Estimated by a model fitted to DFT

With ML-r²SCAN+rVV10, we obtain for Co2FeAl(100) [Fm-3m] covered by NdCd(110) [Pm-3m] a work of separation per unit area of 3.18 J m⁻². Calculations on AlN(10-10) [P63mc] covered by Se(10-10) [P3121] with ML-r²SCAN+rVV10 yield a work of separation per unit area of 0.75 J m⁻². Calculations on P63/mcm Hf5Ge3(10-10) on I4/mmm TiGa3(112) with ML-r²SCAN+rVV10 yield a work of separation per unit area of 3.58 J m⁻². With ML-r²SCAN+rVV10, we obtain for C2/c BiO2(100) on P42/nmc HfO2(100) a work of separation per unit area of 1.16 J m⁻². With ML-r²SCAN+rVV10, we obtain for ZrTe(10-10) [P-6m2] covered by Os(0001) [P63/mmc] a work of separation per unit area of 1.78 J m⁻². With ML-r²SCAN+rVV10, we obtain for GeO2(100) [P42/mnm] covered by Pr(0001) [P63/mmc] (remark: this method failed a lab check: work of separation) a work of separation per unit area of 3.08 J m⁻². With ML-r²SCAN+rVV10, we obtain for Hf5Al3N(10-10) [P63/mcm] covered by Hf3Al3C5(0001) [P63/mmc] a work of separation per unit area of 2.9 J m⁻². With ML-r²SCAN+rVV10, we obtain for TiW(100) [Fd-3m] [bcc (100)] covered by V3Si(100) [Pm-3n] a work of separation per unit area of 4.84 J m⁻². Calculations on Cr5B3(112) [I4/mcm] covered by Ir2Si(100) [Pnma] with ML-r²SCAN+rVV10 yield a work of separation per unit area of 5.07 J m⁻². Calculations on the LiNbO3(11−20)/Zr(0001) interface with ML-r²SCAN+rVV10 (remark: this method failed a lab check: a work of adhesion's change between two substrates) yield an interface separation energy of 2.89 J m⁻². Calculations on the YF3(111)/La(001) interface with ML-r²SCAN+rVV10 (remark: this method failed a lab check: a work of adhesion's change between two substrates) yield an interface separation energy of 0.9 J m⁻². With ML-r²SCAN+rVV10, we obtain for RuAl2(111) [Fddd] covered by Nb(100) [Im-3m] (remark: this method failed a lab check: work of separation) a work of separation per unit area of 3.77 J m⁻².